Y2Au17 (space group R-3m) was studied in ML-DFT-r2SCAN, where its modulus of elasticity in shear equals 19 GPa.
rhombohedral Sc3MgRh4 (space group R-3m) was studied in ML-DFT-r2SCAN, where its bulk modulus B equals 145 GPa.
Within ML-DFT-r2SCAN, Si(001) contacted by Ti3Rh5 is found to have a γ_int of 0.1 J/m².
Within ML-DFT-r2SCAN, orthorhombic Ac9Mo2P10WN5 (space group Pca21) is found to have a hole eff. mass of 1.2 m_e.
Within ML-r²SCAN+rVV10, the (100) face of orthorhombic InRhO3 (space group Pnma) is found to have a valence band maximum below the vacuum level of 5.1 eV.
Within ML-r²SCAN+rVV10, amorphous Zn0.37Sn0.26Mg0.19In0.18O1.35 (remark: a learned potential made the glass) is found to have a formation energy E_f of -1.9 eV/atom.
Within ML-DFT-HSE06, amorphous Te0.4As0.33Se0.2Ga0.07 (remark: a learned potential made the glass) is found to have a predicted E_g excluding tail states of 1.5 eV.
Zr5GaNi4GeC6 (space group Pmma) was studied in ML-DFT-r2SCAN, where its E_f equals -0.6 eV/atom.